Output of a DFT surrogate for materials that may not exist

Calculations on a single Nb ↔ Cu site swap in Cu-Nb-Ir compound Cu8Nb2Ir (space group C2/m, No. 12) (charge: 0) with ML-r2SCAN yield an energy to exchange two nearby atoms of 1.25 eV. With ML-r2SCAN, we obtain for a single Mg ↔ Sb site swap in magnesium antimonide (space group P31m, No. 157) (charge: 0) an energy to exchange two nearby atoms of 3.40 eV. Calculations on Cs and Fe on each other's sites in Cs7Fe4Te8 (space group Cc) (charge: 0) with ML-r²SCAN+rVV10 yield an energy to exchange two nearby atoms of 2.03 eV. With ML-r2SCAN, we obtain for a single Cr ↔ Ti site swap in titanium chromium gallium carbide (TiCr2GaC2) (space group P63/mmc, No. 194) (charge: 0) an energy to exchange two nearby atoms of 1.24 eV. Calculations on Ir and As on each other's sites in As2Ir (space group I4/mcm) (charge: 0) with ML-r2SCAN yield an energy to exchange two nearby atoms of 3.37 eV. Calculations on a single Ge ↔ Co site swap in Fe4CoGe2B6Os3 (space group P21, No. 4) (charge: 0) with ML-r2SCAN yield an energy to exchange two nearby atoms of 2.12 eV. With ML-r2SCAN, we obtain for a single In ↔ Sc site swap in Y-Sc-In compound Y12ScIn3 (space group P4/mmm, No. 123) (charge: 0) an energy to exchange two nearby atoms of 0.42 eV. Calculations on a single Ir ↔ Fe site swap in Fe-Ir compound FeIr3 (space group P63/mmc, No. 194) (charge: 0) with ML-r2SCAN yield an energy to exchange two nearby atoms of 0.23 eV.